compound, symmetry, system, theory, remark, result
MgZnCuSnTe2O2, "C2, no. 5", carriers: holes, "ML-HSE06 with spin-orbit coupling where it matters, averaged at 300 K, over all directions", -, average effective mass of holes with the HSE06 hybrid functional 0.46 m0
BaSrAs4O8, Cc, -, ML-r²SCAN+rVV10, -, shear elastic modulus 19.1 GPa
bilayer RuPSe3, -, -, ML-r²SCAN+rVV10, this method failed a lab check, work of separation 0.308 J/m2
bilayer LuCuP2Se6, -, -, ML-r²SCAN+rVV10, this method failed a lab check, work of separation 0.265 J/m2
melt-quenched amorphous (Bi2O3)0.699(SiO2)0.23(Ta2O5)0.071, -, -, ML-r²SCAN+rVV10, a learned potential made the glass, energy of formation ΔE_f -1.76 eV per atom
Rb2In2GeSe6, I-42d, -, ML-HSEsol, -, static k value 9.0
amorphous Mo92La8 oxide, -, -, ML-r²SCAN+rVV10, a learned potential made the glass, Young modulus 41.4 GPa
In0.0625Ga0.9375As/In0.375Al0.625As heterojunction on a (001) In0.25Al0.75As substrate, -, -, ML-HSE06+SOC, this method failed a lab check, conduction band offset (In0.375Al0.625As relative to In0.0625Ga0.9375As) 0.48 eV